Estimated by a model fitted to DFT

Within ML-estimated r2SCAN+rVV10, cubic GaSb(100) grown on cubic CaSe(100) is found to have an interface separation energy of 0.69 J m⁻². tetragonal PtS(101) grown on rhombohedral LaAlO3(01-12) was studied in ML-estimated r2SCAN+rVV10, where its interface separation energy equals 0.88 J m⁻². Cmcm ScSi(001) on P-3m1 Sb2Te(0001) was studied in ML-estimated r2SCAN+rVV10, where its interface separation energy equals 0.91 J m⁻². Pm-3m TiRu(110) on Pm-3m TmAu(100) was studied in ML-estimated r2SCAN+rVV10, where its interface separation energy equals 3.4 J m⁻². Within ML-estimated r2SCAN+rVV10, cubic CsCl(100) grown on cubic TlBr(100) is found to have an interface separation energy of 0.6 J m⁻². Within ML-estimated r2SCAN+rVV10, Pm-3m YMg(100) on P63/mmc PtSn(10-10) is found to have an interface separation energy of 2.46 J m⁻². monoclinic ScTaO4(110) grown on orthorhombic ScAlO3(100) was studied in ML-estimated r2SCAN+rVV10, where its interface separation energy equals 1.91 J m⁻². Within ML-estimated r2SCAN+rVV10, I4/mcm CoSn2(110) on P4/mbm Nb3B2(110) is found to have an interface separation energy of 3.22 J m⁻². Ir(111) on Ta2Si(101) (CuAl2 structure) was studied in ML-estimated r2SCAN+rVV10 (remark: this method has passed no lab check, and failed one on pairs that react), where its work of interfacial separation per unit area equals 5.07 J m⁻². Within ML-estimated r2SCAN+rVV10, K(110) on Ti-ended Ti2SC(0001) (211 MAX structure) (remark: this method has passed no lab check, and failed one on pairs that react) is found to have a work of interfacial separation per unit area of 0.84 J m⁻². Within ML-estimated r2SCAN+rVV10, hexagonal Sr(10-10) grown on hexagonal NdGa2(0001) is found to have an interface separation energy of 1.91 J m⁻². hexagonal Sr(0001) grown on rhombohedral LaAlO3(10-14) was studied in ML-estimated r2SCAN+rVV10 (remark: this method failed a lab check: work of separation), where its interface separation energy equals 1.08 J m⁻². Within ML-estimated r2SCAN+rVV10, trigonal Ag2F(10-10) grown on tetragonal InGaSb2(100) [zincblende (110)] (remark: this method failed a lab check: work of separation) is found to have an interface separation energy of 0.97 J m⁻². I41md NbP(001) on P63/mmc AuSn(10-11) was studied in ML-estimated r2SCAN+rVV10, where its interface separation energy equals 3.09 J m⁻². Within ML-estimated r2SCAN+rVV10, the Cu3Au(111)/Ti-terminated Mn5Si3-type Ti5Si3(0001) interface (remark: this method has passed no lab check, and failed one on pairs that react) is found to have a work of interfacial separation per unit area of 3.72 J m⁻². Within ML-estimated r2SCAN+rVV10, the Sr(001)/baryte-type BaSO4(100) interface (remark: this method failed a lab check: a work of adhesion's change between two substrates) is found to have a work of interfacial separation per unit area of 0.9 J m⁻².